Machine-learning estimates, not calculations

- AlN (P63mc), Mo in interstitial configuration in charge state +3, wurtzite: ML-predicted HSE06 kinetic barrier to long-range diffusion 2.22 eV